Machine-learning estimates, not calculations

LiO(11-20) [P63/mmc] on YFeO3(001) [Pnma] by surrogate r2SCAN+rVV10 → work of separation 2.09 J/m²
PtTe2(0001) [P-3m1] on Ti5Se4(100) [I4/m] by surrogate r2SCAN+rVV10 → work of separation 0.44 J/m²
Nb3S4(10-10) [P63/m] on YPd3(110) [Pm-3m] by surrogate r2SCAN+rVV10 → work of separation 2.01 J/m²
CoSi(100) [P213] on YNiBi(100) [F-43m] by surrogate r2SCAN+rVV10 (remark: this method failed a lab check: work of separation) → work of separation 2.81 J/m²
R-3 BaSnF6(01-12) on Pm-3m ScF3(110) by surrogate r2SCAN+rVV10 → work of separation 0.9 J/m²
V2AlC(0001) [P63/mmc] on RbHoO2(0001) [R-3m] by surrogate r2SCAN+rVV10 (remark: this method failed a lab check: work of separation) → work of separation 0.38 J/m²
Pm-3m BaSnO3(100) on P21/c XeF3(11-1) by surrogate r2SCAN+rVV10 → work of separation 0.83 J/m²
BaMgF4(010) [Cmc21] on SrHBr(001) [P4/nmm] by surrogate r2SCAN+rVV10 → work of separation 0.4 J/m²
Mo2B(101) [I4/mcm] on Sr(10-10) [P63/mmc] by surrogate r2SCAN+rVV10 → work of separation 2.18 J/m²
P-3m1 Ge2Sb2Te5(0001) on Pnma BaCu2Se2(100) by surrogate r2SCAN+rVV10 → work of separation 0.57 J/m²
Fm-3m CaSe(100) on I4/mmm Rb2HgO2(001) by surrogate r2SCAN+rVV10 → work of separation 0.45 J/m²
TaTe2(20-1) [C2/m] on MgCl2(0001) [P-3m1] by surrogate r2SCAN+rVV10 (remark: this method failed a lab check: work of separation) → work of separation 0.22 J/m²
AlF3(10-14) [R-3c] on RuSi(100) [P213] by surrogate r2SCAN+rVV10 → work of separation 0.52 J/m²
ZnTe(110) [F-43m] on Si3N4(11-20) [P63/m] by surrogate r2SCAN+rVV10 → work of separation 1.36 J/m²
Pt(110) [Fm-3m] on SrMg2As2(10-11) [P-3m1] by surrogate r2SCAN+rVV10 (remark: this method failed a lab check: work of separation) → work of separation 2.49 J/m²
Co(0001) [P63/mmc] on NiSi2(111) [Fm-3m] by surrogate r2SCAN+rVV10 → work of separation 3.43 J/m²